Surrogate-model predictions

## HfO2 in Pca21, F on O's site next to Mo on Hf's site
ML-predicted HSE06 hybrid DFT results
remark: shallow levels aren't counted
E_CBM - E(4-/5-): 0.42 eV

## hexagonal La2O3 in P-3m1, Y on La's site next to interstitial Cu
ML-estimated HSE06 hybrid DFT results
complex binding energy (Y_La^{×} + Cu_i′ ⇌ (Y_La-Cu_i)′, isolated defects minus complex): 0.28 eV

## anatase (TiO2), P_Ti–F_i pair
surrogate HSE06 hybrid DFT results
complex binding energy (P_Ti^{•} + F_i′ ⇌ (P_Ti-F_i)^{×}, isolated defects minus complex): 0.35 eV

## c-Si, Bi_Si–Mn_i pair
ML-predicted HSE06 hybrid DFT results
complex binding energy (Bi_Si^{×} + Mn_i^{×} ⇌ (Bi_Si-Mn_i)^{×}, isolated defects minus complex): 0.44 eV

## corundum (Al2O3), B_Al–Co_i pair
ML-predicted HSE06 hybrid DFT results
complex binding energy (B_Al^{×} + Co_i^{×} ⇌ (B_Al-Co_i)^{×}, isolated defects minus complex): 1.67 eV

## diamond-cubic Ge in Fd-3m, S_Ge–Fe_i pair
ML-predicted HSE06 hybrid DFT results
complex binding energy (S_Ge^{×} + Fe_i^{•} ⇌ (S_Ge-Fe_i)^{•}, isolated defects minus complex): 0.91 eV

## hafnon (HfSiO4), Sc_Si–Ti_Si pair
ML-estimated HSE06 hybrid DFT results
complex binding energy (Sc_Si^{•} + Ti_Si^{•} ⇌ (Sc_Si-Ti_Si)^{••}, isolated defects minus complex): 0.2 eV

## HfZrO4 in Pc, Te on O's site next to W on Hf's site, an ordered alloy
estimated HSE06 hybrid DFT results
complex binding energy (Te_O′′ + W_Hf′′′ ⇌ (Te_O-W_Hf)′′′′′, isolated defects minus complex): 1.25 eV

## zinc-blende ZnSe in F-43m, Be on Zn's site next to interstitial Be
surrogate HSE06 hybrid DFT results
remark: shallow levels aren't counted
E(2+/0) - E_VBM: 1.98 eV

## α-SnO in P4/nmm, In_Sn–Na_Sn pair
ML-estimated HSE06 hybrid DFT results
remark: shallow levels aren't counted
E_CBM - E(0/-): 0.5 eV

## wurtzite AlN in P63mc, Sc on Al's site next to interstitial Ni
surrogate HSE06 hybrid DFT results
remark: shallow levels aren't counted
E(2+/+) - E_VBM: 1.15 eV

## monoclinic ZrO2 in P2_1/c, C_Zr–Co_i pair
estimated HSE06 hybrid DFT results
complex binding energy (C_Zr^{×} + Co_i^{×} ⇌ (C_Zr-Co_i)^{×}, isolated defects minus complex): 1.96 eV